Machine-learning estimates, not calculations

When N on S's site next to interstitial Cr in zinc-blende ZnS is calculated with ML-HSE06, the defect-pair binding energy for N_S(-1) + Cr_i(0) → N_S–Cr_i(-1) is 0.52 eV.

When Ga on Sn's site next to Mo on Sn's site in rutile SnO2 is calculated with ML-predicted HSE06, the binding energy (positive if they attract) (Fermi level at the conduction band's bottom) is 0.42 eV.